Estimates from a network trained on simulations for possibly hypothetical materials (not simulated directly)

In0.1875Ga0.8125As–Al0.25Ga0.75As0.625P0.375 heterointerface, pseudomorphic on In0.4375Al0.5625P(001)
functional: ML-HSE06 + spin-orbit coupling
remark: this method failed a lab check
electron barrier from In0.1875Ga0.8125As into Al0.25Ga0.75As0.625P0.375: 0.5 eV

Fe2PPt8 (Pm, #6)
functional: ML-DFT (r2SCAN)
room-temperature resistivity: 45 micro-ohm cm

KDy2CuSe4 (Cmcm)
functional: ML-r2SCAN+rVV10
effective mass of electrons: 0.6 m_e

CCaTa4O7 (Cc)
functional: ML-r2SCAN+U
remark: without LO-TO splitting
maximum zone-center phonon frequency (no LO-TO splitting): 918 1/cm

AgMg24Te32Zn7 (P-42m, #111)
functional: ML-r2SCAN+rVV10
predicted E_gap: 0.0 eV

AgAuCl2 (C2/m, #12)
functional: ML-r2SCAN+rVV10
mh: 1.0 m_e

AgZn2GaS4 (I-42m), Ag and Zn on each other's sites, charge: 0
functional: ML-DFT (r2SCAN)
swap energy ΔE_swap for two nearby atoms: 0.4 eV

amorphous S62Al20Sr18 oxynitride with 34% N
functional: ML-hybrid DFT (HSE06)
remark: a learned potential made the glass
predicted band gap Eg including band-tail states: 4.2 eV

Ti2BN (Cmcm), (100) surface
functional: ML-r2SCAN+rVV10
electron work function: 3.4 eV

Li2MgNiO3 (I41/amd, #141)
functional: ML-r2SCAN and PBEsol+U
electronic dielectric constant: 4.4

I4/mmm Ba4As2O(001) on Fm-3m PbTe(100)
functional: ML-r2SCAN+rVV10
remark: this method failed a lab check
work of interfacial separation: 0.7 J/m2

BaZnCr2O8 (P2/c)
functional: ML-DFT (r2SCAN)
remark: without LO-TO splitting
maximum zone-center phonon frequency (no LO-TO splitting): 993 1/cm

Ge4Mo6Sn2Sr (P6/mmm, #191)
functional: ML-DFT (r2SCAN)
enthalpy of formation: -0.1 eV per atom

Ir (111) bonded to MoO2 (100) (tugarinovite type)
functional: ML-r2SCAN+rVV10
remark: this method failed a lab check
work of separation (WoS): 1.9 J/m2

Td-WTe2/ML phosphorene contact
functional: ML-r2SCAN+rVV10
unrelaxed W_sep: 0.3 J/m2

bilayer TaLa2Se3
functional: ML-r2SCAN+rVV10
remark: this method failed a lab check
interlayer separation energy: 0.38 J/m2

Mn2OZr (Cmmm, #65), (100) facet
functional: ML-r2SCAN+rVV10
surface energy per unit area: 1.8 J/m2

InSe (0001) (P63/mmc)/CaIn2P2 (0001) junction
functional: ML-r2SCAN+rVV10
remark: this method failed a lab check
work of interfacial separation: 0.6 J/m2

a-MgO0.73N0.18/GaN
functional: ML-r2SCAN with hybrid band edges
remark: a learned potential made the glass; this method failed a lab check
electron tunneling barrier: 0.1 eV

AlBiO4 (P-421m, #113)
functional: ML-DFT (r2SCAN)
G-modulus: 96 GPa

Sn6TaOF15 (Cc), F and O on each other's sites, charge: 0
functional: ML-DFT (r2SCAN)
swap energy ΔE_swap for two nearby atoms: 0.6 eV

HfN4Sc3 (Pm-3m, #221)
functional: ML-hybrid DFT (HSE06)
predicted E_gap: 0.0 eV

Rh (111)/ML SnSe2 contact
functional: ML-r2SCAN+rVV10
unrelaxed W_sep: 3.3 J/m2

MoNb6Ru3 (P21/m, #11)
functional: ML-DFT (r2SCAN)
predicted E_gap: 0.0 eV

AlDyO3 (P63/mmc, #194)
functional: ML-r2SCAN, without spin-orbit coupling, over all directions
effective mass of electrons: 0.5 m_e

MoNbPd6 (Pmm2, #25), neutral molybdenum vacancy defect, under molybdenum-rich conditions
functional: ML-DFT (r2SCAN)
E_form: 1.4 eV

WGe2/GaAs (110) Schottky contact
functional: ML-DFT (r2SCAN)
energy per unit interface area: 1.3 J/m2

a-Si0.67Ti0.27Al0.06OxNy (N/(N+O) = 0.31)
functional: an ML model of a learned potential
specific mass: 2.9 g/cc

a-As22Ge27S51
functional: ML-hybrid DFT (HSE06)
remark: a learned potential made the glass
predicted bandgap without tail states: 2.4 eV

Li3O6Rh2Sc (C2/m, #12)
functional: ML-DFT (r2SCAN)
predicted E_gap: 2.0 eV

RaS4Sn3 (Pm, #6)
functional: ML-HSE06+D3
predicted E_gap: 1.4 eV

Cu2ZnGeS4 (I-42m), (001) surface, from the bulk band edges
functional: ML-hybrid DFT (HSE06)
ionisation energy: 5.3 eV